Estimates, from a fitted model

Columns: ML-estimated forbidden gap [eV]; ML-estimated hardness [gigapascals]
Cs3Sb0.36Bi1.64Br9, 2.5, 0.57
CsPr2Li3Te5, 1.5, 1.6
In2Eu(VO4)3, 3.0, 7.5
Ag2CdS2, 1.5, 0.68
Tl2Zn3(SnS4)2, 2.4, 1.7
AsCdSe3, 1.8, 1.2
Rb0.8K1.2Te, 2.6, 0.33
BaSrMg0.94Be0.06Sb2, 0.9, 2.8
Na2Se2SO6 [R-3m], 4.6, 1.7
BaSc0.04Y1.96Te4, 1.4, 2.0
MoOSe [P-1], 1.4, 5.8
Be2Cd6In6Te17, 1.5, 1.5
CoCl (cobalt monochloride), 2.5, 1.3
Ba2Cd0.2B2S4.42Se0.78, 3.1, 2.5
HoGaO3, 5.1, 12
Zn0.5Ca0.5O, 4.4, 5.6